# Approximate values from a learned model for real and hypothetical materials (not first-principles results)

At the ML-HSE06 hybrid DFT level, Ca3Mg3Te4Se2 (P-3m1) shows an ion-clamped dielectric constant of 5.98.